Neural-network predictions for possibly hypothetical materials (not first-principles results):

Ra₃Sc₂O₅S in P4/mmm, #123; ML-r2SCAN meta-GGA; hole eff. mass: 1.36 m0
In₀.₁₂₅Ga₀.₈₇₅As/In₀.₃₁₂₅Ga₀.₆₈₇₅As₀.₁₂₅P₀.₈₇₅ heterojunction, coherently strained to (001)-oriented GaAs; ML-HSE06 + spin-orbit coupling (remark: this method failed a lab check); electron barrier from In₀.₁₂₅Ga₀.₈₇₅As into In₀.₃₁₂₅Ga₀.₆₈₇₅As₀.₁₂₅P₀.₈₇₅: 0.35 eV
rutile-type FeO₂(110); ML-r2SCAN meta-GGA; electron work function: 6.75 eV
film of PdSn₄ on InP(001); ML-r2SCAN meta-GGA; interface energy: 0.59 J/m²
NaAc₃Se₄(100) in Pm3̄m, #221; ML-r²SCAN+rVV10; surface formation energy: 0.59 J/m²
spinel Sc₂CdSe₄; ML-r²SCAN and r²SCAN+rVV10; optical permittivity ε_opt: 7.73
Pm3̄n Nb₃Ge(100)/P4/nmm PbBrF(001) stack; ML-r²SCAN+rVV10 with HSE06 band edges (remark: this method failed a lab check); electron Schottky barrier: 0.34 eV
ScNiRhGe3 in I4/mmm; ML-r2SCAN meta-GGA; estimated energy band gap: 0.00 eV
CoPt2Ir2 in Immm; ML-r2SCAN meta-GGA; ħω_p: 5.35 eV
In₄Co₃Mo₉Se₂₄ in Amm2, #38; ML-r2SCAN meta-GGA; intrinsic resistivity at 300 K: 205 μΩ·cm
bismuth in copper at 750 K; ML-r2SCAN meta-GGA; grain boundary segregation free energy: -1.02 eV
a-Sc₀.₅₁Si₀.₃₅La₀.₁₄O₀.₉₄₅N₀.₄₈₇; an ML model of a learned potential; density: 4.01 g/cm^3
Ca₀.₅Pb₀.₅Zr₀.₇₅Ti₀.₂₅O₃/SrZrO₃ heterojunction, coherently strained to (001)-oriented PrScO₃; an ML model of a dielectric-dependent hybrid + spin-orbit coupling (remark: this method failed a lab check); electron barrier from Ca₀.₅Pb₀.₅Zr₀.₇₅Ti₀.₂₅O₃ into SrZrO₃: 0.96 eV
Be₂Mg₂ZnTe₅ in I4̄m2, #119, neutral vacant Be site (Va_Be), in the beryllium-rich limit; ML-r²SCAN+rVV10; energy of formation: 2.46 eV
ZnFe₂F₆ in P4₂/mnm, #136, absolute temperature 300 K; ML-r²SCAN+U; κ_lat without phonon-isotope scattering: 6.6 W/(m·K)
Ni₂(TeO₃)F₂ in I4/m, #87, absolute temperature 300 K; ML-r2SCAN meta-GGA; κ_lat without phonon-isotope scattering: 5.2 W/(m·K)
SiB₂O₅(110) in C222₁, #20; ML-r2SCAN meta-GGA; ionization energy: 8.27 eV
Ba₂La₂NbAs₅ in C2, #5; ML-r2SCAN meta-GGA; incompressibility: 54 GPa
CsAg5S3 in P-62c; ML-HSE06 hybrid DFT; estimated energy band gap: 0.98 eV
Fe(110) on BeAl₂O₄(101) (olivine structure); ML-r²SCAN+rVV10 (remark: this method failed a lab check); work of separation (WoS): 1.74 J/m²
Cr₄O(AsO₄)₂ in Fmm2, #42; ML-HSE06 hybrid DFT; estimated energy band gap: 2.94 eV
KLiYb₂C₄O₁₂ in P2₁, #4; ML-r2SCAN meta-GGA; hole eff. mass: 10.0 m0
K₄La₃BiO₈ in R3̄m, #166; ML-HSE06 hybrid DFT; estimated energy band gap: 4.20 eV
C₇ZrO₁₆ in I4̄m2, #119, O vacancy diffusion, ion charge: -2, path: the easiest; ML-HSE06 on a learned potential's paths; migration barrier Em: 0.79 eV
LaNi₅Ge₃ in Cmcm, #63; ML-r2SCAN meta-GGA; shear modulus: 57 GPa
a-(SiO₂)₀.₇₄₂(B₂O₃)₀.₁₃₂(Al₂O₃)₀.₁₂₆; ML-r2SCAN meta-GGA (remark: a learned potential made the glass); zero-frequency dielectric constant: 4.19
Fm-3m BaS(100) on C2/m MnPS3(001); ML-r²SCAN+rVV10 with HSE06 band edges; hole barrier from BaS into MnPS₃: 1.68 eV
CsSbSe2 in C2/c, neutral Se vacancy, Se-rich; ML-r2SCAN meta-GGA; energy of formation: 1.51 eV
Cs₃KAu₆S₅ in P31m, #157; ML-r²SCAN+rVV10; hole eff. mass: 4.1 m0
Ba₄Ta₃Mn₈Al₂Si₃ in C2, #5, Ba_Si + Si_Ba antisite pair, charge: 0; ML-r2SCAN meta-GGA; formation energy of a close antisite pair: 3.61 eV
Ca2NiGe4Mo2O14 in I4mm; ML-r²SCAN+U and HSE06; optical permittivity ε_opt: 3.99
Mn2(PO4)(P2O7) in P-1, (-111) surface, from the bulk band edges; ML-HSE06 hybrid DFT; ionization energy: 8.98 eV